Estimated by a model fitted to DFT

monoclinic Y₂Si₂O₇(110) on top of rhombohedral YOF(011̄2) by surrogate r²SCAN+rVV10 → work of interfacial separation 1.59 J/m2
tetragonal Y₂BiO₂(001) on top of fluorite-type HgF₂(100) by surrogate r²SCAN+rVV10 (remark: this method failed a lab check: work of separation) → work of interfacial separation 3.88 J/m2
Mg(0001) deposited on ilmenite-structured MgTiO₃(0001) by surrogate r²SCAN+rVV10 (remark: this method failed a lab check: a work of adhesion's change between two substrates) → work of separation (WoS) 0.66 J/m2
orthorhombic HfSi₂(010) on top of hcp Tl(101̄0) by surrogate r²SCAN+rVV10 → work of interfacial separation 1.73 J/m2
cubic ZrMo₂(111) on top of trigonal IrGe₄(0001) by surrogate r²SCAN+rVV10 → work of interfacial separation 4.33 J/m2
trigonal Ti₂O(0001) on top of cubic YZn(111) by surrogate r²SCAN+rVV10 → work of interfacial separation 3.07 J/m2
W(110) deposited on FeB-structured TiSi(110) by surrogate r²SCAN+rVV10 (remark: this method has passed no lab check, and failed one on pairs that react) → work of separation (WoS) 3.91 J/m2
tetragonal CuAu(001) on top of monoclinic MoO₂(100) by surrogate r²SCAN+rVV10 → work of interfacial separation 1.89 J/m2
Pm-3m Ba3SnO(110) on I-42m Cu2CdSnS4(001) by surrogate r²SCAN+rVV10 (remark: this method failed a lab check: work of separation) → work of interfacial separation 1.11 J/m2
P-3m1 Ag2F(01-11) on F-43m ErNiSb(110) by surrogate r²SCAN+rVV10 (remark: this method failed a lab check: work of separation) → work of interfacial separation 2.21 J/m2
P-3m1 Sc2C(01-11) on R-3 SbI3(0001) by surrogate r²SCAN+rVV10 (remark: this method failed a lab check: work of separation) → work of interfacial separation 1.53 J/m2
tetragonal Cu₂ZnGeSe₄(101) on top of rhombohedral SrCN₂(112̄0) by surrogate r²SCAN+rVV10 → work of interfacial separation 1.23 J/m2
I4/mmm VNi3(001) on Pm-3m Cu3Au(100) by surrogate r²SCAN+rVV10 → work of interfacial separation 4.24 J/m2
P4/mbm Hf3Ge2(111) on P63/mmc Lu(10-11) by surrogate r²SCAN+rVV10 → work of interfacial separation 3.21 J/m2
cubic TaIr₃(111) on top of cubic TmMg(110) by surrogate r²SCAN+rVV10 → work of interfacial separation 3.95 J/m2
Cmm2 V2MoO8(010) on I4/mmm Rb2CaH4(001) by surrogate r²SCAN+rVV10 → work of interfacial separation 0.48 J/m2
1T'-MoTe₂(001) on top of cubic LaRh₂(111) by surrogate r²SCAN+rVV10 → work of interfacial separation 1.53 J/m2
rhombohedral Ni₃Se₂(011̄2) on top of hexagonal TiB₂(101̄1) by surrogate r²SCAN+rVV10 → work of interfacial separation 2.01 J/m2
P4/mcc NbTe4(111) on Fd-3m SrPd2(111) by surrogate r²SCAN+rVV10 → work of interfacial separation 1.94 J/m2
hexagonal WSe₂(0001) on top of tetragonal K₂HgO₂(001) by surrogate r²SCAN+rVV10 → work of interfacial separation 0.26 J/m2
β′-TaRu(110) on top of C15 YNi₂(111) by surrogate r²SCAN+rVV10 → work of interfacial separation 3.84 J/m2
hexagonal Ti₃Se₄(101̄0) on top of orthorhombic antiperovskite Sr₃SiO(100) by surrogate r²SCAN+rVV10 (remark: this method failed a lab check: work of separation) → work of interfacial separation 1.26 J/m2
cubic MgTe₂(100) on top of monoclinic TaON(100) by surrogate r²SCAN+rVV10 → work of interfacial separation 1.11 J/m2
Pb(001) deposited on ruthenium diboride-structured OsB₂(210) by surrogate r²SCAN+rVV10 (remark: this method has passed no lab check, and failed one on pairs that react) → work of separation (WoS) 1.54 J/m2
tetragonal Pd₄S(100) on top of cubic NaCl(110) by surrogate r²SCAN+rVV10 (remark: this method failed a lab check: work of separation) → work of interfacial separation 0.81 J/m2
cubic YH₂(110) on top of trigonal Ag₂BaS₂(0001) by surrogate r²SCAN+rVV10 (remark: this method failed a lab check: work of separation) → work of interfacial separation 1.58 J/m2
tetragonal PtS(101) on top of rhombohedral SrZrN₂(101̄4) by surrogate r²SCAN+rVV10 → work of interfacial separation 1.4 J/m2
monoclinic HfO₂(111̄) on top of cubic InAs(110) by surrogate r²SCAN+rVV10 → work of interfacial separation 0.67 J/m2
hexagonal LaGa₂(0001) on top of rhombohedral B(101̄1) by surrogate r²SCAN+rVV10 (remark: this method failed a lab check: work of separation) → work of interfacial separation 3.07 J/m2
tetragonal Bi₂O₂Te(101) on top of TiO₂(110) (P4₂/mnm) by surrogate r²SCAN+rVV10 → work of interfacial separation 0.49 J/m2
Cu(001) deposited on K2NiF4-structured Sr₂TiO₄(001) by surrogate r²SCAN+rVV10 (remark: this method failed a lab check: a work of adhesion's change between two substrates) → work of separation (WoS) 1.07 J/m2
F-43m ZnTe(100) on F-43m InP(110) by surrogate r²SCAN+rVV10 → work of interfacial separation 0.65 J/m2